# ML estimates for possibly hypothetical materials

ML-r²SCAN+rVV10 gives monoclinic K2Y2ZrS6 (potassium yttrium zirconium sulfide) (#12) a mean electron effective mass of 0.80 electron masses.